Estimated by a model fitted to DFT

## θ-Al2O3 (space group C2/m), Sb on Al's site next to Ta on Al's site
surrogate HSE06 results
pair binding energy for Sb_Al^•• + Ta_Al^•• ⇌ (Sb_Al–Ta_Al)^•••• (isolated defects minus complex): -1.8 eV

## B1 N1 (space group F-43m, No. 216), H_i-Cl_i pair
ML-estimated HSE06 results
pair binding energy for E_F at the CBM (isolated defects minus complex): 0.41 eV

## rutile SnO2, Fe_i-P_O pair
surrogate HSE06 results
remark: shallow levels aren't counted
charge-state transition level (5+/3+) referenced to the VBM: 0.86 eV

## wurtzite GaN (space group P63mc), P on N's site next to Y on Ga's site
ML-estimated HSE06 results
pair binding energy for P_N^• + Y_Ga^× + 4 h⁺ ⇌ (P_N–Y_Ga)^••••• (isolated defects minus complex): 0.24 eV

## 4H-SiC (space group P63mc), Ga on C's site next to In on Si's site
ML-predicted HSE06 results
remark: shallow levels aren't counted
charge-state transition level (2+/+) under the CBM: 3 eV

## polar orthorhombic HfO2 (space group Pca21, No. 29), W_Hf-La_Hf pair
ML-estimated HSE06 results
remark: shallow levels aren't counted
charge-state transition level (4-/5-) under the CBM: 0.56 eV

## indium phosphide (InP), Na_In-C_P pair
surrogate HSE06 results
remark: shallow levels aren't counted
charge-state transition level (+/0) referenced to the VBM: 0.07 eV

## baddeleyite (ZrO2), Be_i-P_O pair
surrogate HSE06 results
remark: shallow levels aren't counted
charge-state transition level (+/-) under the CBM: 0.65 eV

## 2H-MoS2, Fe_i-Al_Mo pair
estimated HSE06 results
pair binding energy for Al_Mo′′ + Fe_i^• ⇌ (Al_Mo–Fe_i)′ (isolated defects minus complex): 2.22 eV

## tetragonal SrTiO3 (space group I4/mcm, No. 140), V_O-Ca_Sr pair
estimated HSE06 results
pair binding energy for Ca_Sr^× + V_O^•• ⇌ (Ca_Sr–V_O)^•• (isolated defects minus complex): -0.16 eV

## cubic BAs (space group F-43m, No. 216), V_As-Ca_B pair
ML-predicted HSE06 results
remark: shallow levels aren't counted
charge-state transition level (+/0) referenced to the VBM: 0.34 eV

## 2H-WS2, Mn_i-Zn_W pair
ML-estimated HSE06 results
pair binding energy for Zn_W′′ + Mn_i^• ⇌ (Zn_W–Mn_i)′ (isolated defects minus complex): 2.66 eV

## magnesium oxide (MgO), I_O-F_O pair
ML-estimated HSE06 results
pair binding energy for F_O^• + I_O′ ⇌ (F_O–I_O)^× (isolated defects minus complex): 1.01 eV

## Cu2O (space group Pn-3m), Na on Cu's site next to Nb on Cu's site
ML-estimated HSE06 results
remark: shallow levels aren't counted
charge-state transition level (2+/+) referenced to the VBM: 1.15 eV

## alpha-quartz SiO2 (space group P3221), Al on Si's site next to interstitial H
ML-HSE06 results
pair binding energy for E_F at midgap (isolated defects minus complex): 1.68 eV

## ordered Hf0.5Zr0.5O2 (space group Pc, No. 7), Ga_Hf-Fe_Zr pair, an ordered alloy
estimated HSE06 results
pair binding energy for Fe_Zr^× + Ga_Hf′ ⇌ (Fe_Zr–Ga_Hf)′ (isolated defects minus complex): 0.22 eV

## C (space group Fd-3m, No. 227), Ge_C-Ba_C pair
ML-HSE06 results
pair binding energy for E_F at the CBM (isolated defects minus complex): -1.1 eV

## rhombohedral LaAlO3 (space group R-3c), Cu on La's site next to a vacancy of O
ML-predicted HSE06 results
remark: shallow levels aren't counted
charge-state transition level (2+/+) referenced to the VBM: 0.78 eV

## aluminum nitride (AlN), O_i-Ca_Al pair
estimated HSE06 results
remark: shallow levels aren't counted
charge-state transition level (0/-) referenced to the VBM: 1.39 eV

## cubic Y2O3 (space group Ia-3), interstitial H next to interstitial H
ML-HSE06 results
pair binding energy for H_i′ + H_i′ ⇌ (H_i–H_i)′′ (isolated defects minus complex): -0.29 eV

## β-Ga2O3, H_i-Y_Ga pair
surrogate HSE06 results
pair binding energy for Fermi level at the host's own trapped hole's level (isolated defects minus complex): 0.13 eV

## diamond cubic Si (space group Fd-3m), Sn on Si's site next to interstitial vanadium (V, which isn't a vacancy)
ML-HSE06 results
pair binding energy for Sn_Si^× + vanadium_i^•• ⇌ (Sn_Si–vanadium_i)^•• (isolated defects minus complex): 0.13 eV

## zinc-blende ZnSe (space group F-43m), Ag on Zn's site next to Ta on Zn's site
ML-predicted HSE06 results
pair binding energy for Ag_Zn′ + Ta_Zn^• ⇌ (Ag_Zn–Ta_Zn)^× (isolated defects minus complex): 0.46 eV

## anatase TiO2 (space group I41/amd), Ca on Ti's site next to N on O's site
ML-predicted HSE06 results
pair binding energy for Ca_Ti′′ + N_O^••••••• ⇌ (Ca_Ti–N_O)^••••• (isolated defects minus complex): 1.88 eV

## zinc-blende GaP (space group F-43m), Ag on Ga's site next to Cu on Ga's site
surrogate HSE06 results
remark: shallow levels aren't counted
charge-state transition level (3-/4-) under the CBM: 0.5 eV

## hexagonal La2O3, Ba interstitial migration, q=+2
ML-predicted r2SCAN results
migration barrier: 1.33 eV

## ordered crystalline InGaZnO4, W interstitial migration, q=+2
surrogate r2SCAN results
migration barrier: 1.14 eV

## fluorite CaF2, Li_i-Si_F pair
ML-HSE06 results
pair binding energy for Si_F^× + Li_i^• ⇌ (Si_F–Li_i)^• (isolated defects minus complex): 0.65 eV

## rutile GeO2, Cr interstitial migration, q=+4
ML-predicted r2SCAN results
migration barrier: 1.58 eV